Values estimated by a neural network for real and hypothetical materials:

ML-DFT-r2SCAN gives Pb3Bi on top of a-Al2O3 (remark: a learned potential made the glass) an unrelaxed work of separation of 0.25 J/m2.